Estimates from a network trained on simulations for known or invented materials

ML-r²SCAN with HSE06 band edges run on Y₄Hf₃O₁₂ (P-1, no. 2), Hᵢ, optimal growth conditions for forming the defect (remark: further charges may be stable) finished: defect formation energy E^f for a mid-gap Fermi level = 0.99 eV
an ML model of the study of a defect (r²SCAN, against HSE06's band edges) run on ScGaTe2Se (Pnma), interstitial Mg (remark: further charges may be stable) finished: formation energy of the defect with the Fermi level at mid-gap, under growth conditions that favour it = 1.25 eV